Within ML-r²SCAN+rVV10, orthorhombic Bi2In3Te7 [Cmc21, #36] is found to have an enthalpy of formation of -0.26 eV per atom.
Within ML-DFT-r2SCAN, CaMg8Ga4 [I4/mmm] is found to have an enthalpy of formation of -0.17 eV per atom.
trigonal Zn10(AsO4)6S [P-3, #147] was studied in ML-DFT-r2SCAN, where its enthalpy of formation equals -1.49 eV per atom.
monoclinic BaIrAuBi2 [P21/m, #11] was studied in ML-DFT-r2SCAN, where its enthalpy of formation equals -0.46 eV per atom.
Within ML-HSEsol, rhombohedral AgCoTe2 [R-3m, #166] is found to have an enthalpy of formation of -0.11 eV per atom.
Within ML-DFT-r2SCAN, orthorhombic Mg3PdCu [Cmcm, #63] is found to have an enthalpy of formation of -0.33 eV per atom.
La3ThBi4 [Cmmm] was studied in ML-DFT-r2SCAN, where its enthalpy of formation equals -1.19 eV per atom.
Within ML-r²SCAN+rVV10, monoclinic Ca4(BH4)(BO3)2F [C2, #5] is found to have an enthalpy of formation of -2.43 eV per atom.
tetragonal NaCd2FeTe4 [I-4, #82] was studied in ML-r²SCAN+rVV10, where its enthalpy of formation equals -0.41 eV per atom.
trigonal Zr7N6F2 [P-3m1, #164] was studied in ML-DFT-r2SCAN, where its enthalpy of formation equals -2.17 eV per atom.
Within ML-r²SCAN+rVV10, orthorhombic SrCaIn4Sn2Ge2 [Cmcm, #63] is found to have an enthalpy of formation of -0.33 eV per atom.
tetragonal Hf5Ta4Co16Mo15 [P4/mmm, #123] was studied in ML-DFT-r2SCAN, where its enthalpy of formation equals -0.12 eV per atom.